| formula | symmetry | system | functional | remark | result |
|---|---|---|---|---|---|
| La$_{3}$Ga$_{4}$TeI$_{19}$ (100) | Cmm2 | - | ML-r2SCAN | - | VBM depth below vacuum 6.49 eV |
| SnPt$_{3}$O$_{8}$ | Immm | arsenic substitutional on tin | ML-HSE06 | further charges may be stable | transition level ε(+1/0) measured from the VBM 1.73 eV |
| AgTaTe$_{2}$ (001) | C2/m | - | ML-r2SCAN | - | work function Φ 4.12 eV |
| TlScS$_{2}$ | P6$_{3}$/mmc | - | ML-r2SCAN | - | ε$_{s}$ 29.4 |
| CaTiO$_{3}$(001)/Pt(001) interface | - | - | ML-r²SCAN+rVV10 | this method failed a lab check | W$_{sep}$ 1.26 J/m2 |
| film of LaCo$_{5}$ on c-BN(110) | - | - | ML-r2SCAN | - | interfacial energy σ 3.27 J/m2 |
| SrHfO$_{3}$/AgNbO$_{3}$ heterostructure, (001) orientation, at the in-plane lattice constant of Y$_{0.5}$Bi$_{0.5}$ScO$_{3}$ | - | - | an ML model of a dielectric-dependent hybrid + SOC | this method failed a lab check | valence band lineup (SrHfO$_{3}$ measured from AgNbO$_{3}$) -1.28 eV |
| melt-quenched amorphous (Al$_{2}$O$_{3}$)$_{0.282}$(GeO$_{2}$)$_{0.372}$(SrO)$_{0.346}$ | - | - | an ML model of a learned potential | - | density (d) 3.56 g/cm^3 |
| Fm-3m TmN(100) on Pbcm TlF(100) | - | - | ML-r²SCAN+rVV10 with HSE06 band edges | 4f levels left out | valence band lineup (TmN measured from TlF) 2.58 eV |
| Zr | P6/mmm | isolated Ni solute atom | ML-r2SCAN | - | ΔH$_{sol}$ (elemental solute reference) 0.52 eV |
| Ga$_{3}$AsS$_{3}$ | Pmm2 | - | ML-HSE06 | - | predicted E$_{g}$ 1.89 eV |
| BaCa$_{12}$MgZn$_{11}$Pd$_{7}$ | I4/mmm | - | ML-r2SCAN | - | ħω_p 3.31 eV |
| CuMgGaS3 | Cm | La on Ga's site | ML-r²SCAN with HSE06 band edges | further charges may be stable | transition level ε(+1/0) measured from the VBM 0.07 eV |
| TiNb$_{6}$MoO$_{20}$ | Pm | - | ML-rev-vdW-DF2 | - | predicted E$_{g}$ 1.71 eV |
| SrCN$_{2}$(01-12) on CsPbF$_{3}$(100) | - | - | ML-r²SCAN+rVV10 | this method failed a lab check | W$_{sep}$ 0.65 J/m2 |
| Ag$_{2}$BaSiS$_{4}$ | I-4 | barium vacancy | ML-r²SCAN with HSE06 band edges | further charges may be stable | transition level ε(+1/0) measured from the VBM 0.01 eV |
| AgInSeS | Cc | manganese substitutional on indium | ML-HSE06 | further charges may be stable | transition level ε(0/−1) measured from the VBM 0.22 eV |
| NaErTi$_{2}$O$_{6}$ | Pmc2$_{1}$ | - | ML-r2SCAN | without LO-TO splitting | maximum zone-center phonon frequency (no LO-TO splitting) 824 cm^-1 |
| PdBi$_{3}$ | Pnma | - | ML-r²SCAN+rVV10 | - | predicted E$_{g}$ 0.00 eV |
| ordered Sn$_{0.9375}$Ge$_{0.0625}$Se$_{2}$ (02-21) | R-3m | - | ML-r2SCAN | - | VBM depth below vacuum 5.65 eV |
| Si0.5Ge0.5/Ge on In0.5Ga0.5P(001) | - | - | ML-HSE06 + SOC | this method failed a lab check | valence band lineup (Si$_{0.5}$Ge$_{0.5}$ measured from Ge) -0.35 eV |
| CaCl$_{2}$ (011) | Pnma | - | ML-r2SCAN | - | VBM depth below vacuum 7.90 eV |
| La2Si2O7 | P-1 | As on Si's site, in the growth that favours it most | ML-r²SCAN with HSE06 band edges | further charges may be stable | formation energy ΔE$_{f}$ with the Fermi level at the center of the bandgap 0.88 eV |
| fcc Sr | - | isolated Ga solute atom | ML-r2SCAN | - | ΔH$_{sol}$ (elemental solute reference) -0.12 eV |
| ZnTe(110) on InGaO$_{3}$(11-20) | - | - | ML-r²SCAN+rVV10 | this method failed a lab check | W$_{sep}$ 0.68 J/m2 |
| BaB4O7 | P-4m2 | - | ML-HSE06 | - | predicted E$_{g}$ 8.37 eV |
| Si(SO$_{4}$)$_{2}$ | P2$_{1}$/c | - | ML-HSE06 | - | predicted E$_{g}$ 7.59 eV |
| BeSiSb2 | I-42d | (110) surface, from the bulk band edges | ML-HSE06 | - | VBM depth below vacuum 4.96 eV |
| Ta$_{3}$SiN$_{4}$ | Pm-3m | nitrogen vacancy migration, path: the easiest | ML-r²SCAN on a learned potential's paths | - | barrier height for migration 1.32 eV |
| Ca5Cu2Zn | I4/mcm | - | ML-r2SCAN | - | shear modulus G 14.1 GPa |
| YbFeGe3 | I4mm | - | ML-r2SCAN | - | average linear thermal expansivity at T = 300 K 14.1 ×10⁻⁶ K⁻¹ |
| RbH(100)/tetragonal BaTiO$_{3}$(100) heterojunction | - | - | ML-r²SCAN+rVV10 with HSE06 band edges | - | valence band lineup (RbH measured from BaTiO$_{3}$) 0.67 eV |